Approximate values from a learned model (not first-principles results).

With ML-r²SCAN, we obtain for a-(Ga₂O₃)₀.₃₄₄(Al₂O₃)₀.₂₁₉(SnO₂)₀.₄₃₈ (remark: a learned potential made the glass) an εs of 11.7. With ML-r²SCAN, we obtain for a-(SiO₂)₀.₇₃(SrO)₀.₂₁₂(B₂O₃)₀.₀₅₈ (remark: a learned potential made the glass) an εs of 5.84. With ML-r²SCAN, we obtain for amorphous Si65B26Mg9 oxide (remark: a learned potential made the glass) an εs of 4.12. Calculations on a-(Ta₂O₅)₀.₄₀₂(Bi₂O₃)₀.₂₃₈(TiO₂)₀.₂₇₉(HfO₂)₀.₀₈₂ with ML-r²SCAN (remark: a learned potential made the glass) yield an εs of 23.9. With ML-r²SCAN, we obtain for a-(SiO₂)₀.₈₅₄(La₂O₃)₀.₀₈₁(GeO₂)₀.₀₆₅ (remark: a learned potential made the glass) an εs of 6.27. Calculations on a-(In₂O₃)₀.₆₁₃(HfO₂)₀.₃₈₇ with ML-r²SCAN (remark: a learned potential made the glass) yield an εs of 17.3. With ML-r²SCAN, we obtain for a-Sn₉Te₁₁Se₈₀ (at.%) (remark: a learned potential made the glass) an εs of 12.1. Calculations on a-(TeO₂)₀.₅₆₈(In₂O₃)₀.₁₃₆(MgO)₀.₂₅(WO₃)₀.₀₄₅ with ML-r²SCAN (remark: a learned potential made the glass) yield an εs of 15.9. Calculations on a-(Ta₂O₅)₀.₇₀₉(SiO₂)₀.₂₉₁ with ML-r²SCAN (remark: a learned potential made the glass) yield an εs of 14.9. Calculations on a-Ni₅₀Zr₄₄H₆ (at.%, 3.420 g/cc) with ML-r²SCAN (remark: a learned potential made the glass) yield an εs of 17.1. Calculations on amorphous Ta51W26Pb23 oxide with ML-r²SCAN (remark: a learned potential made the glass) yield an εs of 17.1. With ML-r²SCAN, we obtain for a-Na₈Si₈Te₈₄ (at.%) (remark: a learned potential made the glass) an εs of 29.6.